Approximate values from a learned model (not simulated directly):

YLuB2O6 [Ima2]
functional: ML-r2SCAN+rVV10
electron band mass: 0.79 m_e

GaAsHBr [Pmn21]
functional: ML-r2SCAN+rVV10
electron band mass: 0.230 m_e

ordered Na0.5Li0.5Ta0.5Nb0.5F6 [P-1, #2]
functional: ML-r2SCAN+rVV10
electron band mass: 43 m_e

RuSeO4 [P42/m]
functional: ML-DFT (r2SCAN)
electron band mass: 5.3 m_e

CdS4Tm2 [Fd-3m, #227]
functional: ML-r2SCAN+rVV10
electron band mass: 0.273 m_e

La3O6Y [Ia-3, #206]
functional: ML-DFT (r2SCAN)
electron band mass: 0.66 m_e

calcium sulfate (CaSO4) [P3m1, #156]
functional: ML-HSE06 with spin-orbit coupling where it matters, over all directions
electron band mass: 0.57 m_e

Cl5NaNp [C2/c, #15]
functional: ML-r2SCAN+rVV10
electron band mass: 16.3 m_e